the Si(100)/W5Si3 interface, with interfacial Au was studied in ML-r2SCAN with HSE06 band edges (remark: this method failed a lab check), where its n-type Schottky barrier equals 0.6 eV.
Ti3SiC2 on β-Ga2O3(001) was studied in ML-r2SCAN with HSE06 band edges (remark: this method failed a lab check), where its n-type Schottky barrier equals -0.1 eV.
Within ML-r2SCAN with HSE06 band edges, the ZnO(000-1)/Ca2In interface (remark: this method failed a lab check) is found to have an n-type Schottky barrier of 0.0 eV.
the ZnO(10-10)/RuB2 interface was studied in ML-r2SCAN with HSE06 band edges (remark: this method failed a lab check), where its n-type Schottky barrier equals -0.2 eV.
the GaN(000-1)/Zr3Si2 interface was studied in ML-r2SCAN with HSE06 band edges (remark: this method failed a lab check), where its n-type Schottky barrier equals 0.8 eV.
the GaP(100)/Ho interface was studied in ML-r2SCAN with HSE06 band edges (remark: this method failed a lab check; 4f levels left out), where its n-type Schottky barrier equals 0.8 eV.
the O-terminated diamond(110)/NbB interface was studied in ML-r2SCAN with HSE06 band edges (remark: this method failed a lab check), where its n-type Schottky barrier equals 3.2 eV.
Within ML-r2SCAN with HSE06 band edges, the AlP(001)/ScGa2 interface (remark: this method failed a lab check) is found to have an n-type Schottky barrier of 0.4 eV.
Within ML-r2SCAN with HSE06 band edges, the c-BN(001)/HfPt3 interface (remark: this method failed a lab check) is found to have an n-type Schottky barrier of 3.5 eV.
PtSn2 on Ge(110) was studied in ML-r2SCAN with HSE06 band edges (remark: this method failed a lab check), where its n-type Schottky barrier equals 0.7 eV.
the SiGe(110)/VPd3 interface was studied in ML-r2SCAN with HSE06 band edges (remark: this method failed a lab check), where its n-type Schottky barrier equals 0.8 eV.
Within ML-r2SCAN with HSE06 band edges, the 4H-SiC(0001)/TiSi interface (remark: this method failed a lab check) is found to have an n-type Schottky barrier of 1.2 eV.
Hf2Si on InP(001) was studied in ML-r2SCAN with HSE06 band edges (remark: this method failed a lab check), where its n-type Schottky barrier equals 0.4 eV.
Within ML-r2SCAN with HSE06 band edges, the GaAs(100)/VB2 interface (remark: this method failed a lab check) is found to have an n-type Schottky barrier of 0.6 eV.
Within ML-r2SCAN with HSE06 band edges, the InAs(110)/HfIr3 interface (remark: this method failed a lab check) is found to have an n-type Schottky barrier of -0.4 eV.
Within ML-r2SCAN with HSE06 band edges, the ZnO(10-10)/AuGa2 interface (remark: this method failed a lab check) is found to have an n-type Schottky barrier of -0.1 eV.